Estimates from a network trained on simulations:

With ML-r2SCAN+rVV10, we obtain for a film of WSi<sub>2</sub> (101) (I4/mmm) on MgI<sub>2</sub> (0001) (P-3m1) (remark: this method failed a lab check) a work of separation of 0.23 J/m².

With ML-r2SCAN+rVV10, we obtain for a film of SiC<sub>2</sub>N<sub>4</sub> (110) (Pn-3m) on NbP (001) (I4<sub>1</sub>md) (remark: this method failed a lab check) a work of separation of 1.86 J/m².

With ML-r2SCAN+rVV10, we obtain for a film of AgCoO<sub>2</sub> (10-10) (P6<sub>3</sub>/mmc) on Ag (110) (Fm-3m) (remark: this method failed a lab check) a work of separation of 1.39 J/m².

Calculations on a film of KHoS<sub>2</sub> (0001) (R-3m) on MoS<sub>2</sub> (0001) (R3m) with ML-r2SCAN+rVV10 (remark: this method failed a lab check) yield a work of separation of 0.29 J/m².

Calculations on a film of TaN (10-10) (P-6m2) on PbZrO<sub>3</sub> (001) (Pbam) with ML-r2SCAN+rVV10 (remark: this method failed a lab check) yield a work of separation of 1.84 J/m².

With ML-r2SCAN+rVV10, we obtain for a film of Cu<sub>15</sub>Si<sub>4</sub> (110) (I-43d) on CaNb<sub>2</sub>O<sub>4</sub> (010) (Pbcm) (remark: this method failed a lab check) a work of separation of 1.49 J/m².

With ML-r2SCAN+rVV10, we obtain for a film of SrCl<sub>2</sub> (111) (Fm-3m) on NiSi (001) (Pnma), lattice match 4 (remark: this method failed a lab check) a work of separation of 0.51 J/m².

With ML-r2SCAN+rVV10, we obtain for a film of LiPb (10-11) (R-3m) on Zn<sub>2</sub>SnO<sub>4</sub> (010) (Imma) [spinel (110)] (remark: this method failed a lab check) a work of separation of 2.56 J/m².

With ML-r2SCAN+rVV10, we obtain for P63/mmc Nb2AlC(0001) on P-3m1 CaZn2P2(0001) (remark: this method failed a lab check) a work of separation of 2.78 J/m².

Calculations on a film of Sb (01-15) (R-3m) on ZrC (100) (Fm-3m) with ML-r2SCAN+rVV10 (remark: this method failed a lab check) yield a work of separation of 0.95 J/m².

With ML-r2SCAN+rVV10, we obtain for a film of BaZnO<sub>2</sub> (10-10) (P3<sub>1</sub>21) on Gd<sub>2</sub>Ti<sub>2</sub>O<sub>7</sub> (110) (Fd-3m) (remark: this method failed a lab check) a work of separation of 1.67 J/m².

Calculations on Pm-3n Nb3Sn(111) on Imma MgB7(011) with ML-r2SCAN+rVV10 (remark: this method failed a lab check) yield a work of separation of 3.99 J/m².

Calculations on a film of Ir<sub>4</sub>Si<sub>5</sub> (001) (P2<sub>1</sub>/m) on Hf<sub>2</sub>Te (001) (C2/m) with ML-r2SCAN+rVV10 (remark: this method failed a lab check) yield a work of separation of 1.88 J/m².

With ML-r2SCAN+rVV10, we obtain for a film of Ru<sub>5</sub>Si<sub>3</sub> (010) (Pbam) on CuInS<sub>2</sub> (110) (I-42d), lattice match 2 (remark: this method failed a lab check) a work of separation of 2.00 J/m².

Calculations on Fddd RuAl2(001) on Pnma LaGaO3(001) with ML-r2SCAN+rVV10 (remark: this method failed a lab check) yield a work of separation of 1.83 J/m².

Calculations on P63/mmc Tl(10-10) on P63/mmc NiSb(10-10) with ML-r2SCAN+rVV10 (remark: this method failed a lab check) yield a work of separation of 1.11 J/m².